Surrogate-model predictions

Q: What does ML-estimated HSE06 give for the Nb_Hf-H_i complex in HfO2 (space group Pca21) (remark: shallow levels aren't counted)?
A: The thermodynamic -2/-3 level above the valence band is 5.58 eV.

Task: estimate the ML-predicted HSE06 result for a vacancy of C next to interstitial Mn in 3C-SiC.
Answer: binding energy (positive if they attract) (v_C(+1) + Mn_i(0) → v_C–Mn_i(+1)) 2.79 eV

Q: What does estimated HSE06 give for the Ca_Y-Mg_Y complex in bixbyite Y2O3?
A: The complex binding energy for total charge -1 is 0.23 eV.

Task: estimate the surrogate HSE06 result for C on the O sublattice with S on the O sublattice as its nearest neighbour in cubic In2O3.
Answer: neutral complex dissociation energy 0.86 eV

Q: What does ML-predicted HSE06 give for the Zr-on-Ge substitution in the first coordination shell of F on the O sublattice in α-quartz GeO2 (space group P3121)?
A: The pair binding energy (F_O(-1) + Zr_Ge(0) → F_O–Zr_Ge(-1)) is 0.53 eV.

Task: estimate the surrogate HSE06 result for a nearest-neighbor pair of a F interstitial and substitutional Al on the Sn sublattice in rutile SnO2 (space group P42/mnm).
Answer: binding energy (positive if they attract) (Al_Sn(-1) + F_i(0) → Al_Sn–F_i(-1)) 0.59 eV

Task: estimate the estimated HSE06 result for the F_As-K_B complex in zinc-blende BAs (remark: shallow levels aren't counted).
Answer: ε(+2/+1) measured down from the conduction band edge 1.82 eV

Task: estimate the estimated HSE06 result for a Cl_P substitution next to a vacant P site in 3C-GaP (remark: shallow levels aren't counted).
Answer: (0/-1) level measured from the valence band maximum 1.52 eV